orthorhombic InSr₂Ge₂ [Cmmm, no. 65] by ML-r²SCAN -> plasma frequency 4.10 eV
Hf4PtZn3 [Pmm2] by ML-r²SCAN -> plasma frequency 3.47 eV
monoclinic Pt₂Fe₂Co₃ [C2/m, no. 12] by ML-r²SCAN -> plasma frequency 5.35 eV
cubic Ga₂Ru₂Ti [Pm3̄m, no. 221] by ML-r²SCAN -> plasma frequency 3.04 eV
orthorhombic Mo₉W [C222₁, no. 20] by ML-r²SCAN -> plasma frequency 7.43 eV
ErMgSc [P-62m] by ML-r²SCAN -> plasma frequency 2.37 eV
V12CuGe [P-62m] by ML-r²SCAN -> plasma frequency 2.46 eV
MgSn3Te4 [P4/mmm] by ML-r2SCAN+rVV10 -> plasma frequency 1.04 eV
U4Os7B6 [Im-3m] by ML-r²SCAN -> plasma frequency 2.18 eV
tetragonal Ir₉RuCr₂ [P4/mmm, no. 123] by ML-r2SCAN, from the Fermi surface -> mean plasma frequency 6.10 eV
monoclinic InRuCa₂ [C2/m, no. 12] by ML-r²SCAN -> plasma frequency 2.97 eV
orthorhombic Sn₃ZrY₄ [Pmm2, no. 25] by ML-r²SCAN -> plasma frequency 2.22 eV
CaInNi4Zn2 [R-3m] by ML-r²SCAN -> plasma frequency 4.96 eV
rhombohedral NbTi₂HfLa₂Ge₄ [R3m, no. 160] by ML-r²SCAN -> plasma frequency 2.20 eV
tetragonal PdRhYCa [P4mm, no. 99] by ML-r²SCAN -> plasma frequency 3.19 eV
tetragonal BiHf₂ [I4/mmm, no. 139] by ML-r²SCAN -> plasma frequency 3.64 eV
tetragonal Co₂ScAs₂ [I4/mmm, no. 139] by ML-r²SCAN -> plasma frequency 3.88 eV
hexagonal Mg₃Ca₂Li [P6₃/mmc, no. 194] by ML-r²SCAN -> plasma frequency 4.43 eV
tetragonal SrLaBPRh₆ [I4mm, no. 107] by ML-r²SCAN -> plasma frequency 3.50 eV
monoclinic AuCaSi₂ [P2₁/m, no. 11] by ML-r²SCAN -> plasma frequency 3.81 eV
rhombohedral Ga₅Mg₂Y₃LaGe₃ [R3, no. 146] by ML-r²SCAN -> plasma frequency 2.99 eV
rhombohedral Sn₂Ni₅CrMn₄ [R3̄m, no. 166] by ML-r²SCAN -> plasma frequency 3.98 eV
monoclinic Sn₂Ag₃As [P2₁/m, no. 11] by ML-r²SCAN -> plasma frequency 4.82 eV
monoclinic Ag₁₁Mg₁₈ [Cm, no. 8] by ML-r²SCAN -> plasma frequency 5.25 eV